Estimates for ideal, clean interfaces

| formula | method | separation work [J m-2] |
|---|---|---|
| Cmcm ZrGe2(021) on a Cmcm HfSi2(021) substrate | ML-estimated r2SCAN+rVV10 | 3 |
| Pmc21 ScAlN2(110) [wurtzite (10-10)] on Cmc21 Sr2Nb2O7(010) | ML-estimated r2SCAN+rVV10 | 1.4 |